Approximate values: calculated results with some random noise added.

For vacancy-assisted diffusion of substitutional gallium on tungsten sites in bcc W (Im-3m, no. 229), the approximate DFT (r2SCAN) solute–vacancy binding energy E_b (E_b > 0 for attraction) is about 0.4 eV.
The value we adopt for the approximate PBE0 pairing energy (Mg_B^× + V_N^• ⇌ (Mg_B–V_N)^•, positive if bound) of magnesium at the boron position neighboring a nitrogen vacancy (Mg_B–V_N) in h-BN is 3.41 eV.
Here the VBO (film relative to the substrate) for rhombohedral BaTiO3 (11-20) on orthorhombic InS (010) is given by approximate r²SCAN+rVV10 with HSE06 band edges as -2.50 eV.
With exchange and correlation described by approximate r²SCAN+rVV10 with HSE06 band edges, the Schottky barrier Φ_p for monolayer HfSe2 on a HfTe2 electrode (remark: this method failed a lab check: a barrier's change between two contacts, against spectra) is 0.60 eV.
In approximate DFT (r2SCAN), the (3-/2-) CTL above the VBM associated with chlorine at the selenium position neighboring a tungsten vacancy (Cl_Se–V_W) in 2H-WSe2 (P6_3/mmc, no. 194) (remark: Cl_Se–v_W(-3) may not be converged; at or just beyond a band edge in HSE06) is 1.18 eV.
Approximate DFT (r2SCAN) predicts the energy barrier for three-dimensional migration for vacancy-assisted diffusion of substitutional gold on titanium sites in rocksalt TiN (Fm-3m, no. 225) to be about 3.84 eV.
The entry for tin at the indium position neighboring a zinc vacancy (Sn_In–V_Zn) in InGaZnO4 (P2/m, no. 10, ordered arrangement of the alloy atoms) (remark: the host may rearrange around Sn_In–v_Zn(+1); Sn_In–v_Zn can rearrange into a lower defect; the host may rearrange around v_Zn(+1); a lower state of v_Zn(+1) may be missing) records the approximate hybrid DFT (HSE06) pairing energy (Fermi energy at the valence band edge, positive if bound) as -1.05 eV.
